{"formula": "Fe13Rh3", "sg": "P4/nmm", "xc": "ML-r2SCAN", "bulk modulus [GPa]": 196}
{"formula": "Ce3Th3Ta6Ga4FeNi", "sg": "P3m1", "xc": "ML-r2SCAN", "bulk modulus [GPa]": 106}
{"formula": "TiNi14Si", "sg": "C2/m", "xc": "ML-r2SCAN", "bulk modulus [GPa]": 217}
{"formula": "V2SSe4", "sg": "I4/m", "xc": "ML-r2SCAN+rVV10", "bulk modulus [GPa]": 32.6}
{"formula": "hexagonal V5W(PO4)6", "sg": "P6322", "xc": "ML-r2SCAN+U", "bulk modulus [GPa]": 156}
{"formula": "orthorhombic Y2RhAu", "sg": "Amm2", "xc": "ML-r2SCAN", "bulk modulus [GPa]": 95}
{"formula": "triclinic Mn2Cu3Ba2", "sg": "P-1", "xc": "ML-r2SCAN", "bulk modulus [GPa]": 38.1}
{"formula": "KTeOF5", "sg": "P4/nmm", "xc": "ML-r2SCAN", "bulk modulus [GPa]": 18.4}